# Machine-learning estimates for known or invented materials

Calculations on amorphous GaScO3 in contact with GaN with ML-r2SCAN with hybrid band edges (remark: a learned potential made the glass; this method failed a lab check) yield a conduction band offset (GaScO3 relative to GaN) of 1.18 eV.